A fitted model's guesses for materials that may not exist (not calculations):

compound  symmetry  case  method  remark  result
La₂SO₆  I4₁/acd  La interstitial (Laᵢ), Δμ at the growth limit of lowest defect ΔH_f  ML-r2SCAN with HSE06 band edges  further charges may be stable  defect formation energy at mid-gap 6.03 eV
Sn₄MgLi₂Sr₃Na₆O₁₆  I-42m  -  ML-r2SCAN+rVV10  -  modulus of rigidity 52 GPa
GaZn2Al5  Immm  -  ML-DFT (r2SCAN)  -  plasma energy 9.50 eV
Al₀.₀₆₂₅Ga₀.₉₃₇₅As₀.₅₆₂₅Sb₀.₄₃₇₅–Al₀.₅₆₂₅In₀.₄₃₇₅As heterointerface, pseudomorphic on InP(110)  -  -  ML-HSE06 + SOC  this method failed a lab check  ΔE_c (In₀.₄₃₇₅Al₀.₅₆₂₅As relative to Al₀.₀₆₂₅Ga₀.₉₃₇₅As₀.₅₆₂₅Sb₀.₄₃₇₅) 0.11 eV
amorphous Si58P29B13 oxide  -  -  ML-DFT (r2SCAN)  a learned potential made the glass  total dielectric constant (electronic + ionic) 4.07
Ca27O26Se  F-43m  -  ML-hybrid DFT (HSE06)  -  formation energy per atom -2.89 eV atom⁻¹
Pm-3m RuAl(110) on Cc Cu2SnS3(010)  -  -  ML-r2SCAN+rVV10 with HSE06 band edges  this method failed a lab check  φ_Bn -0.16 eV
Pt₃In₁₆YLa₄  R3m  neutral Pt monovacancy (V_Pt), Pt-rich limit  ML-DFT (r2SCAN)  -  formation enthalpy 1.93 eV